Note: every value here is a machine-learned estimate of the named method's result; none was calculated or measured. Some random noise has been added.

The predicted trap binding energy (last interstitial only, all species neutral, positive if trapped) for one Mn atom in an interstitial position added to a vacancy with four Al on neighbouring lattice sites in diamond cubic Si (Fd-3m), using estimated HSE, is 2.1 eV.
[estimated HSE] The association energy (positive if bound) for neutral pair from neutral constituents for a defect pair of Ga incorporated on the Si sublattice and Fe incorporated on the Si sublattice in zinc-blende SiGe (chemically ordered alloy) is 0.3 eV.
For a system consisting of an extra Pd atom between lattice sites bound to a complex of one vacancy and one Mg on adjoining lattice sites in α-germanium, the estimated HSE incremental binding energy (separate cluster and interstitial minus the combined complex, all neutral) is about 2.5 eV.
The estimated HSE result for the interstitial-to-cluster binding energy of an extra Zr atom between lattice sites trapped by the vacancy-dopant cluster B4V in diamond cubic Si (Fd-3m) (remark: all defects neutral) is 4.5 eV.
What does estimated HSE give for the binding energy (positive if they attract) (between neutral defects) of the Pt<sub>Si</sub>–Zr<sub>i</sub> pair in Si? 1.87 eV.
Result for an interstitial N atom bound to a single TeV defect in Ge (remark: all defects neutral), estimated HSE level, incremental interstitial binding energy: 2.7 eV.
Turning to the dopant-decorated vacancy Si3V in germanium after capturing Nb at an interstitial site, the estimated HSE trapping energy (energy released when the neutral cluster binds one more neutral interstitial) amounts to 3.2 eV.
Estimated HSE predicts the E_bind (neutral pair from neutral constituents, > 0 is attractive) for the (Cr_{Ge}–F_{i}) defect complex in germanium (Ge) to be about 1.6 eV.
Method: estimated HSE; property: E_bind (neutral pair from neutral constituents, positive means attraction); structure: the Y_Si–S_i complex in zinc blende SiGe (chemically ordered alloy); value: 1.78 eV.
For an interstitial O atom added to a vacancy decorated with one C on adjacent substitutional sites in diamond-cubic germanium (Fd3̄m) (remark: all defects neutral), we find the estimated HSE binding energy of the added interstitial to be 2.36 eV.
